Estimated by a model fitted to DFT

| crystal | symmetry | case | functional | result |
|---|---|---|---|---|
| zinc-blende GaAs | - | Ga on As's site next to Nb on Ga's site | ML-estimated HSE06 | binding energy (Fermi level at the conduction band's bottom) 0.63 eV |
| wurtzite BeO | - | Sr on Be's site next to interstitial C | surrogate HSE06 | defect-pair binding energy for Sr_Be(0) + C_i(+4) → Sr_Be–C_i(+4) 0.82 eV |
| α-quartz SiO2 | - | first-neighbour pair formed by substitutional Sc on the Si site and the C_O substitutional defect | ML-predicted HSE06 | charge-neutral pair binding energy 2.56 eV |
| monoclinic ZrO2 | - | Ba on Zr's site next to Mn on Zr's site | surrogate HSE06 | binding energy with the Fermi level at mid-gap 0.2 eV |
| monoclinic HfO2 | - | nearest-neighbour configuration of a single Si atom replacing O and Ag on the Hf sublattice | ML-HSE06 | binding energy (positive if they attract) (Ag_Hf(-1) + Si_O(+6) → Ag_Hf–Si_O(+5)) 3.89 eV |
| ZrSiO4 | I41/amd | I on O's site next to Na on Si's site | estimated HSE06 | complex binding energy for total charge -2 2.43 eV |
| litharge-type SnO | - | As_Sn substitution paired with a H_i interstitial | ML-HSE06 | binding energy (positive if they attract) (Fermi level at the valence band's top) 0.12 eV |
| wurtzite GaN | - | first-neighbour pair formed by Si substituting for Ga and the Cl_N substitutional defect | ML-predicted HSE06 | binding energy with pair and constituents neutral 0.13 eV |
| alpha-Al2O3 | - | nearest-neighbor pair of an extra, interstitial Cr atom and Fe at an Al site | surrogate HSE06 | equilibrium binding energy at the conduction band's bottom 0.84 eV |
| rutile SnO2 | - | F occupying one O site immediately neighbouring Mn occupying one Sn site | surrogate HSE06 | binding energy in the neutral charge state 1.18 eV |
| zinc-blende SiGe | - | interstitial Co and one H atom in an interstitial position side by side, an ordered alloy | surrogate HSE06 | fixed-charge binding energy for Co_i(+1) + H_i(-1) → Co_i–H_i(0) 0.85 eV |
| zinc-blende BAs | - | nearest-neighbor pair of Hf substituting for B and a Be_B substitution | ML-HSE06 | energy lowering upon pairing, Be_B(-1) + Hf_B(+1) → Be_B–Hf_B(0) 0.51 eV |
| 3C-SiC | - | nearest-neighbor pair of interstitial H and a Cl interstitial | ML-HSE06 | complex binding energy with E_F at the valence band's top 0.19 eV |
| zinc-blende ZnTe | - | Mn interstitial immediately neighbouring S occupying one Te site | surrogate HSE06 | fixed-charge binding energy (q = -1) 0.29 eV |
| fluorite CaF2 | - | nearest-neighbour pair of the N_F substitutional defect and Si substituting for Ca | estimated HSE06 | association energy for N_F(+1) + Si_Ca(+2) → N_F–Si_Ca(+3) 0.74 eV |
| quartz-type GeO2 | - | nearest-neighbor pair of S substituting for O and P replacing a Ge atom | ML-HSE06 | equilibrium binding energy at the host's own trapped hole's level -1.42 eV |
| bulk 2H-MoS2 | - | complex of iron substituting for molybdenum and lanthanum on the molybdenum site | estimated HSE06 | binding energy associated with Fe_Mo(0) + La_Mo(-1) → Fe_Mo–La_Mo(-1) 0.04 eV |
| zinc-blende AlAs | - | P on the Al sublattice as a nearest neighbour of Ga on the Al sublattice | estimated HSE06 | stabilization energy of the pair in Ga_Al(0) + P_Al(0) → Ga_Al–P_Al(0) 0.13 eV |
| ZB InP | - | Zn substituting for In adjacent to the vanadium interstitial | surrogate DFT-HSE06 | binding energy (Zn$_{In}$′ + vanadium$_{i}^{•}$ ⇌ (Zn$_{In}$-vanadium$_{i}$)$^{×}$, positive if bound) 0.65 eV |
| diamond cubic Si | Fd-3m | Cr at an interstitial site and substitutional Mg on the Si site side by side | ML-estimated HSE06 | neutral complex dissociation energy 2.29 eV |
| C | Fd-3m | Al occupying one C site and Ag on the C sublattice side by side | ML-predicted HSE06 | equilibrium binding energy at mid-gap 2.7 eV |
| In0.5Ga0.5As, with In and Ga in alternate (001) planes (the real alloy is mostly random) | - | Al on Ga's site next to Ca on In's site | surrogate HSE06 | equilibrium binding energy at the valence band's top -0.07 eV |
| wurtzite AlN | P63mc | single P atom replacing N and the Fe interstitial on neighbouring sites | surrogate HSE06 | energy gain upon P_N(+1) + Fe_i(+2) → P_N–Fe_i(+3) 0.27 eV |
| cubic Y2O3 | Ia-3 | 1NN complex of a single Ni interstitial with O at an interstitial site | ML-predicted HSE06 | neutral-state association energy 2.6 eV |